| Crystal | Symmetry | Case | Method | Remark | Result |
|---|---|---|---|---|---|
| Ta2NaKO6 | R3 | (10-14) surface plane | ML-r2SCAN+rVV10 | - | IP 6.0 eV |
| CdMgSe (6.25% Cd)/InAs interface, strained to InP0.8125Sb0.1875 (001) | - | - | ML-HSE06 + SOC | this method failed a lab check | Ev(first layer) - Ev(second layer) -1.7 eV |